Output of a DFT surrogate for possibly hypothetical materials (not simulated directly)

We ran ML-r2SCAN+rVV10 with HSE06 band edges on nitrogen replacing selenium in lanthanum yttrium scandium selenide (LaYSc₂Se₆) (space group C2) (in the growth that favours it most) (remark: further charges may be stable) and found that its formation energy for EF in the middle of the band gap is 1.29 eV.